Values estimated by a neural network (not first-principles results)

When As2Cu3O8 (010) (P-1) (from the bulk band edges) is calculated with ML-HSE06 hybrid DFT, the E_vac − E_CBM is 4.9 eV.
We ran ML-r2SCAN meta-GGA on ordered InTe0.75S0.25 (0001) (P63mc) (from the bulk band edges) and found that its E_vac − E_CBM is 4.4 eV.
We ran ML-HSE06 hybrid DFT on the (02-21) surface of Sr3EuCoO6 (R-3c) (from the bulk band edges) and found that its E_vac − E_CBM is 1.9 eV.
When ordered AgIn0.5Al0.5O2 (110) (I-4) (from the bulk band edges) is calculated with ML-r2SCAN+rVV10, the E_vac − E_CBM is 5.4 eV.